Every entry in this file is a machine-learned estimate of what the listed functional would return, not a calculated or measured result. Some random noise has been added.

For the defect in silicon made by adding one Mn atom in an interstitial position to a cluster of four Al substituted next to a vacancy, the interstitial detachment energy (cost of moving the added interstitial far from the cluster, all species neutral) expected from estimated HSE06 is 2.52 eV.
Within the estimated HSE06 approximation, the interstitial binding energy (relative to the existing neutral cluster and a distant neutral interstitial, positive if bound) for interstitial Pd trapped by a cluster of one C substituted next to a vacancy in germanium takes the value 3.2 eV.
In the case of the first-neighbour pair formed by a single Mg atom replacing Ge and interstitial Li in SiGe, ordered as zinc blende (the real alloy is random), the association energy (energy released on pairing, with all species neutral) from estimated HSE06 is about 1.7 eV.
For an interstitial W atom adjacent to a single Au interstitial in SiGe, ordered as zinc blende (the real alloy is random) (remark: all defects neutral), estimated HSE06 gives the binding energy as about 0.52 eV.
Our estimated HSE06 estimate of the vacancy-dopant cluster binding energy (amount by which the neutral cluster lies below all its isolated neutral parts) for the dopant-decorated vacancy Be2SV in germanium is 3.67 eV.
Question: For a single Co interstitial adjacent to the Ge_Si substitutional defect in Si (remark: all defects neutral), what is the defect-pair binding energy in estimated HSE06? Answer: about -0.2 eV.
Density functional theory with estimated HSE06 puts the pairing energy (isolated neutral defects minus neutral pair, positive if bound) for Ge (Fd-3m) with a substitutional Cl atom sitting right next to one B atom in an interstitial position at 3.2 eV.
Modelling a complex of Cr occupying one Ge site and the Sn_Si substitutional defect at nearest-neighbour separation in SiGe (F-43m) with estimated HSE06, one finds that the neutral-pair binding energy is 0.3 eV.
Estimated pair stabilization energy (energy saved by combining two neutral defects into a neutral complex) for substitutional Ni on the Ge site directly beside interstitial Pd in germanium (estimated HSE06): 1.4 eV.
In estimated HSE06, the defect-pair binding energy associated with a single Al atom replacing Si with one Cu atom in place of a host Ge atom as its nearest neighbour in SiGe, ordered as zinc blende (the real alloy is random) (remark: all defects neutral) is 0.37 eV.
Applied to one N atom in an interstitial position bound to the C2V cluster in silicon, estimated HSE06 gives the interstitial detachment energy (cost of moving the added interstitial far from the cluster, all species neutral) as 3.0 eV.
If you need the trapping energy (energy released when the neutral cluster binds one more neutral interstitial) for a complex of one vacancy and four Te on adjoining lattice sites in Si (Fd-3m) after capturing an interstitial Pd atom, estimated HSE06 gives 0.6 eV.
